Surrogate-model predictions for real and hypothetical materials (not simulated directly)

When Ca2Zr3S8 (space group R-3m) is calculated with ML-r2SCAN+rVV10 shifted to the HSE06 gap, the long-wavelength index of refraction is 2.56.

When Al₂ZnSrO₅ (space group #5) (temp. 300 K) is calculated with ML-r2SCAN, the 50% quantile of the κ_L-weighted phonon frequency distribution is 54.7 cm-1.

We ran ML-HSE06 on InGaO₂H₂F₄ (space group #74) and found that its ρ_calc is 4.08 g/cm^3.

We ran ML-r2SCAN on TlSc₄Se₃ (space group #12) and found that its atomisation energy per atom is 4.67 eV per atom.

When K3Sr3AlP4 (space group P63mc) is calculated with ML-r2SCAN, the Fröhlich coupling constant α for electrons is 1.10.

When AlAg₂GeTe₄ (space group #31) is calculated with ML-r2SCAN+rVV10, the atomisation energy per atom is 3.16 eV per atom.

When samarium phosphate (space group #88) is calculated with ML-r2SCAN, the elastic constant C44 is 72.1 GPa.

When La2Mg6Se5S4 (space group P2/m) is calculated with ML-r2SCAN+rVV10, the m_h* (DOS) is 1.26 m0.

When C₂H₁₂Cl₄N₆Cd (space group #20) is calculated with ML-r2SCAN + SOC, the coefficient α of the SOC-induced valence-band spin splitting is 0.0817 eV Å.

We ran ML-HSE06 on calcium fluorobromide (space group #11) and found that its estimated direct gap E_g,dir with spin-orbit coupling included is 6.11 eV.

When Ge6InZn6 (space group Immm) is calculated with ML-r2SCAN, the L* is 87.9.

We ran ML-r2SCAN+rVV10 on Ca₂Se₂S (space group #71) and found that its transverse sound velocity is 2.67 km s⁻¹.

When MnScS3 (space group Cmcm) is calculated with ML-r2SCAN+rVV10, the minimum plasma frequency is 0.71 eV.

We ran ML-r2SCAN on InAuBa (space group #129) and found that its mean ε2 over 800–2500 nm (interband only, no Drude term) is 23.5.

When PaNaBr₆ (space group #12) is calculated with ML-r2SCAN+rVV10, the transverse sound velocity is 1.23 km s⁻¹.

When In₃SnRb₃O₈ (space group #166) is calculated with ML-r2SCAN, the estimated direct gap E_g,dir with spin-orbit coupling included is 2.83 eV.